Compound, Symmetry, Functional, Electron mass (along c) [m_e]
RuCr(PO4)2, P-3m1, ML-r²SCAN+U, 6.9